## a-Al₀.₇B₀.₃O₀.₆N₀.₆/4H-SiC interface
ML-r²SCAN with hybrid band edges results
remark: a learned potential made the glass; this method failed a lab check
electron barrier: 1.1 eV

## (Be,W)Ox-inserted amorphous SiO₂/HfO₂ (inserted cations: 50% Be, 50% W)
ML-r2SCAN results
remark: a learned potential made the glass; this method failed a lab check; the HfO2 is largely crystalline
threshold shift: 0.01 V